Estimates for ideal, clean interfaces

When orthorhombic Ba2ZnSb2(110) covered by trigonal SrZn2P2(0001) is calculated with surrogate r2SCAN+rVV10, the work of separation is 0.64 J/m^2.
We ran surrogate r2SCAN+rVV10 on F-43m InAs(100) on P42/mnm GeO2(100) and found that its work of separation is 0.57 J/m^2.
When I-42d MgGeAs2(110) on R-3c Al2O3(0001) is calculated with surrogate r2SCAN+rVV10, the work of separation is 1.02 J/m^2.
We ran surrogate r2SCAN+rVV10 on fluorite CaF2(110) covered by hexagonal TaB2(0001) (remark: this method failed a lab check: work of separation) and found that its work of separation is 0.76 J/m^2.
When Pm-3n Nb3Te(110) on Im-3m Nb(110) is calculated with surrogate r2SCAN+rVV10, the work of separation is 4.36 J/m^2.
We ran surrogate r2SCAN+rVV10 on cubic LiBr(100) covered by hexagonal CuS(0001) (remark: this method failed a lab check: work of separation) and found that its work of separation is 0.4 J/m^2.
We ran surrogate r2SCAN+rVV10 on rhombohedral RbHoO2(0001) covered by hexagonal V2AlC(0001) (remark: this method failed a lab check: work of separation) and found that its work of separation is 0.38 J/m^2.
When orthorhombic CaTi2O4(021) covered by fcc Rh(110) is calculated with surrogate r2SCAN+rVV10, the work of separation is 3.98 J/m^2.
We ran surrogate r2SCAN+rVV10 on R-3m KErS2(10-14) on P-62m CaP(10-10) and found that its work of separation is 0.83 J/m^2.
We ran surrogate r2SCAN+rVV10 on rhombohedral InF3(01-12) covered by xenotime TbPO4(110) and found that its work of separation is 1.16 J/m^2.
We ran surrogate r2SCAN+rVV10 on antiperovskite K3OI(110) covered by cubic Xe(111) and found that its work of separation is 0.15 J/m^2.
We ran surrogate r2SCAN+rVV10 on β-K2SO4(001) covered by monoclinic MoO2(10-1) (remark: this method failed a lab check: work of separation) and found that its work of separation is 0.27 J/m^2.
When cubic GaN(100) covered by rock-salt ErAs(100) is calculated with surrogate r2SCAN+rVV10 (remark: this method failed a lab check: work of separation), the work of separation is 2.35 J/m^2.
We ran surrogate r2SCAN+rVV10 on Ru(0001) on top of Ti-ended CaTiO3(010) (orthorhombic perovskite structure) (remark: this method failed a lab check: a work of adhesion's change between two substrates) and found that its work of separation is 1.83 J/m^2.
When orthorhombic Cu3Sn(100) covered by hexagonal La10Si8O3(10-10) is calculated with surrogate r2SCAN+rVV10, the work of separation is 1.99 J/m^2.
We ran surrogate r2SCAN+rVV10 on orthorhombic BaZnOS(110) covered by hexagonal Hf(10-10) (remark: this method failed a lab check: work of separation) and found that its work of separation is 3.1 J/m^2.
When orthorhombic Pb2OClF(010) covered by cubic BaZrO3(100) is calculated with surrogate r2SCAN+rVV10, the work of separation is 0.48 J/m^2.
We ran surrogate r2SCAN+rVV10 on bcc Na(110) covered by rock-salt NdTe(100) and found that its work of separation is 0.48 J/m^2.
We ran surrogate r2SCAN+rVV10 on cubic Mg2Ge(110) covered by tetragonal NbTe4(100) (remark: this method failed a lab check: work of separation) and found that its work of separation is 0.9 J/m^2.
We ran surrogate r2SCAN+rVV10 on trigonal Ge2As2Te5(0001) covered by fcc Au(100) (remark: this method failed a lab check: work of separation) and found that its work of separation is 1.11 J/m^2.
We ran surrogate r2SCAN+rVV10 on trigonal Ag2BaS2(0001) covered by cubic CuCl(111)A and found that its work of separation is 0.39 J/m^2.
We ran surrogate r2SCAN+rVV10 on tetragonal ThOSe(001) covered by tetragonal BaMoO4(001) and found that its work of separation is 0.88 J/m^2.
We ran surrogate r2SCAN+rVV10 on orthorhombic MgGeN2(010) covered by rhombohedral InF3(01-12) and found that its work of separation is 2.03 J/m^2.
When R-3m YOF(0001) on P-3m1 CaCd2P2(10-11) is calculated with surrogate r2SCAN+rVV10, the work of separation is 0.42 J/m^2.